Calculated results with some random noise added

With approximate HSE06, we obtain for the Ga_Si-S_C complex in 4H-SiC a binding energy (attraction positive) for Ga_Si(-1) + S_C(+1) → Ga_Si–S_C(0) of 1.11 eV.
Calculations on a nearest-neighbor pair of interstitial O and N on the Si site in silicon with approximate HSE06 yield a binding energy (positive if they attract) (N_Si(+1) + O_i(0) → N_Si–O_i(+1)) of 0.62 eV.
Calculations on substitutional Sn on the Si sublattice beside Mg in place of one Si atom in α-quartz SiO2 [P3221] with approximate HSE06 (remark: the host may rearrange around Mg_Si–Sn_Si(+2); the host may rearrange around Mg_Si(+1); a lower state of Mg_Si(+1) may be missing) yield a pair binding energy (Mg_Si(+1) + Sn_Si(0) + h⁺ → Mg_Si–Sn_Si(+2)) of 1.03 eV.
Calculations on Mg substituting for Hf adjacent to a single Ta atom replacing Hf in o-HfO2 [Pca21] with approximate HSE06 (remark: the host may rearrange around Mg_Hf–Ta_Hf(+1); the host may rearrange around Mg_Hf(0)) yield a binding energy (attraction positive) for Mg_Hf(0) + Ta_Hf(+1) → Mg_Hf–Ta_Hf(+1) of 0.44 eV.
Calculations on one La atom in place of a host Al atom and Zr on the Al sublattice side by side in sapphire (Al2O3) with approximate HSE06 yield a binding energy (Fermi level at mid-gap) of 0.35 eV.
With approximate HSE06, we obtain for the 1NN complex of S occupying one N site with substitutional Mg on the Al site in 2H-AlN a transition level for +1/0 relative to the VBM of 0.42 eV.
Calculations on a vacant In site beside Ga at an In site in bixbyite In2O3 with approximate HSE06 yield an association energy for Ga_In(0) + v_In(-1) → Ga_In–v_In(-1) of 0.54 eV.
Calculations on the Al_Si-N_O pair in ZrSiO4 [I41/amd] with approximate HSE06 (remark: the host may rearrange around N_O(+4)) yield a binding energy (positive if they attract) (Al_Si(-1) + N_O(+4) → Al_Si–N_O(+3)) of 3.73 eV.
With approximate r2SCAN, we obtain for Pt atom at an interstitial site with charge +2 in GeO2 (rutile) a migration barrier (along [0 0 1]) of 1.58 eV.
Calculations on the nearest-neighbour configuration of Al occupying one B site and the C-on-B substitution in h-BN with approximate HSE06 yield a binding energy for E_F pinned at mid-gap of 0.25 eV.
Calculations on the +1 state of the Ga interstitial in AlAs (zinc-blende) with approximate r2SCAN yield a migration barrier (in all three dimensions) of 1.06 eV.
With approximate HSE06, we obtain for a complex of substitutional Mg on the Zr sublattice and a vacancy on the O site in monoclinic ZrO2 [P21/c] (remark: the host may rearrange around Mg_Zr–v_O(+2)) a +2/0 level relative to the VBM of 1.49 eV.
With approximate r2SCAN, we obtain for W migration by the interstitial mechanism in Ge [Fd-3m] (diamond-cubic, charge +1, unpaired electrons: 1) (remark: The search reached its limit of time before it had tried every likely hop, so a lower path is likelier than usual; If the spin changes on the way, to 3 unpaired electrons, the barrier in r2SCAN in the smaller cell could be as low as 0.66 eV) a migration enthalpy (in all three dimensions) of 0.94 eV.
With approximate HSE06, we obtain for O on P's site next to interstitial H in zinc-blende GaP a binding energy (positive if they attract) (Fermi level at the valence band's top) of 0.69 eV.
Calculations on a H atom at an interstitial site in zinc-blende InP [F-43m] with approximate HSE06 yield an energy of the +1/-1 transition above the valence band top of 1.35 eV.
With approximate HSE06, we obtain for the Ca_Ga-Sc_Ga complex in wurtzite GaN a thermodynamic charge transition level (0/-1) from the valence band of 0.75 eV.